Tl4Ba8AuNb11O40 (space group P4/m, No. 83) | ML-r2SCAN meta-GGA | predicted band gap 0.94 eV
Fm-3m NdSe(100) with a Fm-3m Pb(100) overlayer | ML-r2SCAN+rVV10 (remark: this method failed a lab check) | work per unit area to separate the interface into two free surfaces 0.99 J/m²
MgNb3Mn3Be5 (space group P3m1, No. 156), (11-20) face | ML-RPBE | nitrogen adsorption energy calculated with the RPBE functional -1.96 eV
Cd3Te14As2Ir6W (space group P-62m, No. 189), Cd_Te–Te_Cd double antisite, charge: 0 | ML-r2SCAN meta-GGA | ΔE for site exchange of a nearby atom pair 2.29 eV
amorphous Mo–Nb (74 at.% Mo and 26 at.% Nb) | ML-r2SCAN meta-GGA (remark: a learned potential made the glass) | energy of formation 0.27 eV atom⁻¹
Sc2SiAg2Mo2S13 (space group P1, No. 1), (0 1 0) face, from the bulk band edges | ML-HSE06 hybrid DFT | E_vac − E_VBM 6.16 eV
LaMg4Ag2 (space group P4_2/mnm, No. 136), (2 2 1) face | ML-r2SCAN meta-GGA | surface energy γ 0.93 J/m²
W3Si electrode on SiO2 | ML-r2SCAN meta-GGA (remark: a learned potential made the glass) | unrelaxed W_sep 0.91 J/m²
amorphous TiGaBiZrOx (Ti:Ga:Bi:Zr = 53:25:15:7) | ML-r2SCAN with HSE06's shift (remark: a learned potential made the glass; this method failed a lab check) | predicted Tauc-plot optical bandgap 3.93 eV
ordered Cd0.2Zn0.8Se (space group R3m, No. 160), interstitial Zn diffusion, ion charge: 2, path: the easiest | ML-r2SCAN on a learned potential's paths | activation barrier for hopping 0.71 eV
TaTc electrode on HfSiO4 | ML-r2SCAN meta-GGA (remark: a learned potential made the glass; this method failed a lab check) | Φm,eff 4.21 eV
AgTaWS4 (space group Pmmn, No. 59) | ML-HSE06 hybrid DFT | predicted band gap 1.04 eV
Cs2VO2(AsO4) (space group P2_1/c, No. 14) | ML-r2SCAN meta-GGA | average electron effective mass 21.3 m_e
Ti3GaO (space group Cmcm) | ML-HSE06 hybrid DFT | predicted band gap 0.00 eV
CaSnAs2 (space group P-4m2, No. 115) | ML-HSE06 hybrid DFT | predicted band gap 0.30 eV
Hf2Pd–Ge(001) interface | ML-r2SCAN with HSE06 band edges (remark: this method failed a lab check) | φBn 0.44 eV